# ML estimates for real and hypothetical materials

Q: What does ML-r2SCAN+U give for a (02-21)-oriented surface of Cs3Cr(OH)6 (space group R-3c) (from the bulk band edges)?
A: The VBM depth below vacuum is 3.34 eV.

Q: What does ML-DFT-r2SCAN give for weberite-type Sm3TaO7 (space group C2221)?
A: The static k value is 22.9.

Q: What does ML-DFT-r2SCAN give for Hf3Ta (space group I-4)?
A: The predicted VBM–CBM gap is 0.00 eV.

Q: What does ML-DFT-r2SCAN give for La8Al51AgPd (space group P4mm)?
A: The modulus of rigidity (G) is 39.8 GPa.

Task: estimate the ML-r2SCAN with HSE06's shift result for amorphous SiTaOxNy (Si:Ta = 84:16, O:N = 63:37) (remark: a learned potential made the glass; this method failed a lab check).
Answer: predicted Tauc band gap 3.87 eV

Q: What does ML-r2SCAN+rVV10 give for Fe glass (mass density 3.324 g cm⁻³) (remark: a learned potential made the glass)?
A: The elastic modulus is 358 GPa.

Q: What does ML-HSE06+SOC give for the Hg0.5Zn0.5Te/Zn0.3125Cd0.6875Te heterojunction, strained to CdSe (001) (remark: this method failed a lab check)?
A: The VBO (Hg0.5Zn0.5Te − Zn0.3125Cd0.6875Te) is 0.23 eV.

Task: estimate the ML-r2SCAN+rVV10 result for a film of Sc(0001) on B-terminated CuAl2-structured Mo2B(001) (remark: this method failed a lab check).
Answer: separation work 4.21 J/m²

Task: estimate the ML-HSE06 on a learned potential's paths result for vacancy-mediated magnesium self-diffusion in Mg2In4B2Te8S3 (space group Cmc21) (ion charge: 2, path: the easiest).
Answer: migration energy ΔEm 1.06 eV

Task: estimate the ML-DFT-r2SCAN result for a (230)-oriented surface of Li7Hf2VCoN8 (space group Pc).
Answer: VBM depth below vacuum 3.47 eV

Task: estimate the ML-DFT-r2SCAN result for Ga6O3(PO4)4 (space group C2).
Answer: modulus of rigidity (G) 31.3 GPa

Task: estimate the ML-DFT-r2SCAN result for La9Ga3Fe4Co11Ni6 (space group F-43m).
Answer: ωp 1.64 eV

Task: estimate the ML-r2SCAN+rVV10 result for InBiSe3 (space group C2/m).
Answer: effective mass of electrons 0.276 m_0

Task: estimate the ML-DFT-r2SCAN result for Hf2V3Ru (space group R-3m).
Answer: modulus of rigidity (G) 65 GPa

Q: What does ML-DFT-r2SCAN give for a (40-3)-oriented surface of Nb2Cr2Se3 (space group C2/m)?
A: The electron work function is 4.11 eV.

Q: What does ML-r2SCAN+rVV10 with HSE06 band edges give for NiAl(110) on Ga2O3(010) (β-gallia structure)?
A: The ΦBn is 0.78 eV.